Machine-learning estimates, not calculations

compound & space group & case & method & remark & result \\
\hline
bromellite (BeO) & - & substitutional N on the O site complexed with substitutional F on the O site (NO–FO) & ML-HSE06 hybrid DFT & shallow levels aren't counted & (0/-2) transition level above the valence band 8.44 eV \\
cubic diamond (C) & - & Cu interstitial defect complexed with a substitutional Ag atom (Cuᵢ–Ag_C) & ML-predicted HSE06 hybrid DFT & - & E_bind (n-type limit, E_F = E_c, energy released on pairing) 2.12 eV \\
zinc-blende ZnS & F-43m, cubic & S vacancy complexed with substitutional Zr on the Zn site (VS–ZrZn) & estimated HSE06 hybrid DFT & - & E_bind ((Zr_Zn-V_S)′ from Zr_Zn× + V_S′, energy released on pairing) 1.69 eV \\
zinc-blende GaAs & - & Cl interstitial defect complexed with substitutional Ge on the Ga site (Clᵢ–Ge_Ga) & ML-HSE06 hybrid DFT & - & E_bind ((Ge_Ga-Clᵢ)•• from Ge_Ga• + Clᵢ•, energy released on pairing) -0.24 eV \\